monolayer BiOCl on ZrSiSe was studied in ML-r2SCAN+rVV10, where its unrelaxed work of separation equals 0.22 J/m². AlTl on an amorphous ZrO$_2$ substrate was studied in ML-DFT-r2SCAN (remark: a learned potential made the glass), where its unrelaxed work of separation equals 1.26 J/m². Within ML-DFT-r2SCAN, AgSbTeO$_6$ (space group Imma, #74) is found to have an estimated band gap of 0.57 eV. Within ML-DFT-r2SCAN, Ta$_2$Gd$_2$O$_7$Cl$_2$ (space group C2/m, #12) is found to have a hole mass of 2.85 m_e. Within ML-r2SCAN+rVV10 with HSE06 band edges, the interface between Pt$_3$Sn (111) and brookite-structured TiO$_2$ (110) is found to have an electron barrier of 0.61 eV. Within ML-DFT-HSE06, the (010) face of Ga$_2$Ca$_3$P$_4$ (space group Pnnm, #58) (from the bulk band edges) is found to have an ionization energy of 3.05 eV. Within ML-HSE06 + SOC, the GaAs–InAs heterointerface on a (001) InP substrate (remark: this method failed a lab check) is found to have a hole barrier from the first layer into the second of 0.01 eV. Within ML-DFT-r2SCAN, Ga$_{30}$Tl$_5$CBi$_{18}$ (space group R$\bar{3}$m, #166) is found to have a shear modulus of 15.3 GPa. A hafnium-on-yttrium substitution (Hf$_\text{Y}$) in YNbO$_4$ (yttrium orthoniobate) (space group I4$_1$/amd, #141) (in the growth that favours it most) was studied in ML-r2SCAN with HSE06 band edges (remark: further charges may be stable), where its formation energy with Fermi level in mid gap equals -1.05 eV. In0.25Ga0.75As0.125Sb0.875/In0.9375Ga0.0625As on InAs(001) was studied in ML-HSE06 + SOC (remark: this method failed a lab check), where its electron barrier from the first layer into the second equals -0.68 eV. Within ML-DFT-r2SCAN, a neutral Ga vacancy in Hf2GaS (space group P63/mmc) (Ga-rich) is found to have a defect formation energy of 2.61 eV. Within ML-DFT-r2SCAN, 3C-SiC (100) contacted by YZn$_{12}$ is found to have an interface energy of 1.97 J/m². The (011) face of IrPd$_3$Ba (space group Imma, #74) was studied in ML-DFT-r2SCAN, where its surface energy equals 1.15 J/m2. a Ni$_2$Si (001) contact on KCl (100), lattice match 2 was studied in ML-r2SCAN+rVV10 with HSE06 band edges (remark: this method failed a lab check), where its electron barrier equals 2.55 eV. Within an ML model of a dielectric-dependent hybrid + SOC, the Sr$_{0.5}$Ba$_{0.5}$ZrO$_3$–BaTi$_{0.25}$Hf$_{0.75}$O$_3$ heterointerface on a (001) Sr$_{0.5}$Pb$_{0.5}$SnO$_3$ substrate (remark: this method failed a lab check) is found to have an electron barrier from the first layer into the second of -0.87 eV. Within ML-DFT-r2SCAN, the (110) face of Na$_2$GeN$_2$ (space group Ibam, #72) is found to have an ionization energy of 2.39 eV.